Surrogate-model predictions for materials that may not exist (not simulated directly)

Calculations on dizirconium silicide (Zr2Si) [#180] with ML-DFT (r2SCAN) yield a bulk modulus K of 131 GPa. With ML-r2SCAN with HSE06 band edges, we obtain for NiBi2 on an InGaP2(110) substrate (remark: this method failed a lab check) an Ec − EF at the interface of 0.91 eV. Calculations on Mn4Tl2Ni2SO14 [#2] with ML-DFT (r2SCAN) yield an effective mass of holes of 5.8 m_e. Calculations on amorphous In81Co19 oxide with ML-r2SCAN+rVV10 (remark: a learned potential made the glass) yield a gravimetric density of 6.72 g/cm³.